## Cr2InSe (011) in C222_1
ML-r²SCAN+rVV10 results
work function: 4.22 eV

## Ca5FP3S12 in Amm2
ML-r2SCAN meta-GGA results
electron effective mass: 1.08 m_e

## Ta4Co2PdSe12 (2L)
ML-r²SCAN+rVV10 results
remark: this method failed a lab check
work of separation: 0.340 J/m²

## Al3GeMgN5 in Pmn2_1
ML-r2SCAN meta-GGA results
static dielectric constant: 8.3

## HfO6Pd2 in C2/m
ML-DD-r²SCANH with spin-orbit coupling results
estimated band gap: 2.85 eV

## Sc3Cr2Si3 in P63/mcm
ML-r2SCAN meta-GGA results
formation energy: -0.63 eV/atom

## Be5Ti2N6 in P-1, (010) surface
ML-r2SCAN meta-GGA results
ionization potential: 5.15 eV

## Th(C2O4)2·4H2O in C2/c
ML-r²SCAN+rVV10 results
formation energy: -1.49 eV/atom

## Ru(0001) on top of YPO4(100)
ML-r²SCAN+rVV10 results
remark: this method failed a lab check
work of separation: 0.96 J/m²

## crystalline PdPb–amorphous HfO2 interface
ML-r2SCAN meta-GGA results
remark: a learned potential made the glass; this method failed a lab check
effective work function: 4.38 eV

## Ag8LaPd5Zn5 in I4/mcm
ML-r2SCAN meta-GGA results
estimated band gap: 0.00 eV

## AgMnPt6 (101) in P4/mmm
ML-r2SCAN meta-GGA results
work function: 4.86 eV

## LiCl(100) [Fm-3m] on a Ge4As2Te7(0001) [R-3m] substrate
ML-r²SCAN+rVV10 with HSE06 band edges results
valence offset (film less substrate): -3.42 eV

## Ga2Ge2O8Sr in P2_1/c, missing strontium atom (v_Sr), under the most favorable growth conditions for the defect
ML-r²SCAN with HSE06 band edges results
remark: further charges may be stable
formation energy with Fermi level in mid gap: 4.00 eV

## AlLa4Zn2 in R-3m
ML-r²SCAN, quasi-harmonic to first order results
mean linear thermal expansion at 300 K by r2SCAN: 13.6 10⁻⁶/K

## a-(In2O3)0.93(Ta2O5)0.07
ML-r²SCAN+rVV10 results
remark: a learned potential made the glass
Young's modulus: 107 GPa

## Ga2Li6O16S3 in Fddd
ML-r2SCAN meta-GGA results
electron effective mass: 0.68 m_e

## Sr2CuIn3 in Cm, In and Cu on each other's sites, charge: 0
ML-r2SCAN meta-GGA results
energy to exchange two nearby atoms: 0.30 eV

## BiAlO3 in R3c, Si on Al's site
ML-DD-RSH-CAM results
remark: further charges may be stable
transition level above valence band (+1/0): 4.65 eV

## Cr2AlB2 in P4/mbm
ML-r2SCAN meta-GGA results
formation energy: -0.39 eV/atom

## CaIn2P2 in P6_3/mmc, missing phosphorus atom (v_P), under the most favorable growth conditions for the defect
ML-r²SCAN with HSE06 band edges results
remark: further charges may be stable
formation energy with Fermi level in mid gap: 1.61 eV

## GaN with an amorphous NbO2.14N0.24 overlayer
ML-r²SCAN with hybrid band edges results
remark: a learned potential made the glass; this method failed a lab check
electron barrier: 0.56 eV

## amorphous Zn65Sn19In10Cu6 oxide
ML-r²SCAN+rVV10 results
remark: a learned potential made the glass
density: 6.06 g/cm³

## Rh(111) on Ta-ended Ta2B(001) (CuAl2 structure)
ML-r²SCAN+rVV10 results
remark: this method failed a lab check
work of separation: 6.14 J/m²